However they are worded, all statements below give machine-learned estimates of the named method's results, not calculations or measurements. Some random noise has been added.

If you need the segregation energy (best interface site versus semiconductor bulk, negative values favour pile-up) for a substitutional arsenic atom at the interface of Pt on Si(110) (remark: an idealized interface), surrogate r²SCAN gives -1.4 eV.
Our surrogate r2SCAN+rVV10 estimate of the interfacial work of separation (both surfaces relaxed, impurity retained by the one that binds it more strongly) for the Mg(0001)/TiB(101) stack with a sheet density of 1.2e15 phosphorus atoms per cm² between the layers (remark: this method has passed no lab check, and failed one on pairs that react) is 1.44 J m-2.
For the binding energy (positive if they attract) (between neutral defects) for H on Si's site next to Pt on Ge's site in zinc-blende SiGe (F-43m, an ordered alloy), the surrogate HSE value is 1.7 eV.
The table lists the surrogate HSE defect-pair binding energy for a single oxygen adatom with an adsorbed carbon atom as its nearest neighbour in monolayer MoSe₂ (remark: all defects neutral) as 3.19 eV.
The short answer is that the surrogate HSE complex binding energy for neutral defects (positive if bound) for interstitial vanadium paired with S incorporated on the Si sublattice in zinc blende Si0.5Ge0.5 (F-43m, alloy with ordered site occupancy) is about 1.6 eV.
Result for NiAl(110) deposited over 4.5 atoms of magnesium per square nanometre on WSi-terminated W₅Si₃(110) (remark: this method has passed no lab check, and failed one on pairs that react), surrogate r2SCAN+rVV10 level, relaxed separation energy per unit area: about 1.9 J m-2.
The surrogate HSE data give the pairing energy (isolated neutral defects minus neutral pair, positive if bound) for an added palladium atom on top of the layer adjacent to an adsorbed aluminum atom in monolayer MoSe₂ as 2.04 eV.
Question: For ScSi (CrB type) on Si(111) with interstitial manganese at the interface (remark: an idealized interface), what is the interfacial segregation energy in surrogate r²SCAN? Answer: -2.0 eV.
With surrogate HSE, the binding energy (positive if they attract) (between neutral defects) for Ag on Zn's site next to H on S's site in zinc-blende ZnS (F-43m) is about 1.9 eV.
Surrogate HSE puts the binding energy of the complex (neutral defects, > 0 is attractive) for Hf on the Ge site adjacent to interstitial B (Hf_Ge–B_i) in zinc-blende SiGe (ordered mixed crystal) at 3.98 eV.
We report the surrogate HSE pair binding energy (energy cost of separating the pair) for neutral pair from neutral constituents for a vacancy of Ti next to Ru on Ti's site in tetragonal SrTiO3 (I4/mcm) as about 0.8 eV.
Next is NiGe on Ge(111) with interstitial cobalt at the interface (remark: an idealized interface), where surrogate r²SCAN puts the interfacial segregation energy (energy at the preferred interface site, taking the semiconductor interior as zero) at about -2.04 eV.
